Rough figures, taken from calculations and perturbed at random.

Approximate r2SCAN puts the ideal work of separation with unrelaxed surfaces for the Bi3Mn/Al2O3 interface (remark: a learned potential made the glass) at about 0.24 J/m2.
The work of separation without relaxation obtained with approximate r²SCAN+rVV10 for α-In2Se3 monolayer (octahedral In down)/Ti2CCl2 is about 0.1 J/m2.
In approximate r2SCAN, the ideal work of separation with unrelaxed surfaces associated with the crystalline HfZrN2/ZrO2 interface, interfacial oxygen 7 nm⁻² (remark: a learned potential made the glass) is about 4.03 J/m2.
Modelling crystalline TaN on amorphous ZrO2 with 4.5 O/nm² between them (remark: a learned potential made the glass) with approximate r2SCAN, one finds that the ideal work of separation with unrelaxed surfaces is about 3.21 J/m2.
Within approximate r2SCAN, the ideal work of separation with unrelaxed surfaces for the crystalline HfC/HfSiO4 interface, interfacial oxygen 2 nm⁻² (remark: a learned potential made the glass) comes to 1.5 J/m2.
